# Machine-learning estimates for known or invented materials

## CaSn3Br8 in #166, temperature: 300
ML-r2SCAN+rVV10 results
isotopically pure average lattice thermal conductivity at 300 K (r2SCAN, BTE): 0.78 W m⁻¹ K⁻¹

## TiPt3 on SiGe(001)
ML-r2SCAN meta-GGA results
interface energy per unit area: 0.15 J m⁻²

## Ir(111)–monolayer TiS3 interface
ML-r2SCAN+rVV10 results
work of separation without relaxation: 2.11 J m⁻²

## TiAl(101) bonded to YVO4(110)
ML-r2SCAN+rVV10 with HSE06 band edges results
n-type Schottky barrier height: 0.30 eV

## interface between ZrRh3 and InP(110)
ML-r2SCAN meta-GGA results
interface energy per unit area: -0.16 J m⁻²

## amorphous Si0.6W0.28B0.12O0.605N1.076
ML-r2SCAN meta-GGA results
remark: a learned potential made the glass
static dielectric constant: 9.6

## amorphous Si64Al36 oxynitride with 26% N
ML-r2SCAN meta-GGA results
remark: a learned potential made the glass
energy of formation (E_form): -2.42 eV atom⁻¹

## Nb(110) bonded to Ti-terminated Ti3SiC2(0001)
ML-r2SCAN+rVV10 results
remark: this method failed a lab check
interfacial cleavage energy: 4.49 J m⁻²

## P63/mmc AuSn(10-11) on top of P42/mmc PtS(101)
ML-r2SCAN+rVV10 with HSE06 band edges results
remark: this method failed a lab check
n-type Schottky barrier height: 0.76 eV

## ZrPt3Si2 in C2/m, (11-3) surface
an ML model of the study of adsorption in HSE06 (starting from r2SCAN's structures) results
H2O adsorption energy (HSE06): -0.97 eV

## V in Im-3m, dilute Mn solute
ML-r2SCAN meta-GGA results
enthalpy of dissolution of the solute from its elemental form: -0.34 eV

## Cu3Au(111) bonded to ZnTiO3(10−14)
ML-r2SCAN+rVV10 with HSE06 band edges results
n-type Schottky barrier height: 1.46 eV

## Co6PbSi in #123
ML-r2SCAN meta-GGA results
Drude plasma frequency: 4.80 eV

## O6H4N2S4 in P21/c
ML-r2SCAN+rVV10 results
effective mass of electrons: 3.6 m0

## Fe4RuAl (11-20) in #156
ML-r2SCAN meta-GGA results
surface energy γ: 2.37 J m⁻²

## Pt3Mo (110) in #225
ML-r2SCAN meta-GGA results
r²SCAN adsorption energy of NH3: -1.24 eV

## Sr6As3N in P21/c
ML-r2SCANh results
remark: without LO-TO splitting
highest-frequency Γ mode without LO–TO splitting: 354 cm⁻¹

## BaAgTaSe4 in #11
ML-r2SCAN+rVV10 results
ΔHf: -1.13 eV atom⁻¹

## ZnPtCl6 (100) in #20
ML-r2SCAN meta-GGA results
IP: 7.75 eV

## Ti2Pd3 on Si(110), with segregated P
ML-r2SCAN with HSE06 band edges results
remark: this method failed a lab check
n-type Schottky barrier height: 0.46 eV

## Zn3MoAs4 (010) in #57, from the bulk band edges
ML-HSE06 hybrid DFT results
IP: 4.94 eV

## LiTlMoIrF10 in #147
ML-r2SCAN+U results
effective mass of electrons: 34 m0

## Fm-3m Ag(100) on I-4 Cu2ZnGeTe4(001)
ML-r2SCAN+rVV10 with HSE06 band edges results
remark: this method failed a lab check
n-type Schottky barrier height: 0.10 eV

## LiSr2ReN4 in #11, vacant Li site
ML-HSE06 hybrid DFT results
remark: further charges may be stable
charge-state transition level (0/-) referenced to the VBM: 0.51 eV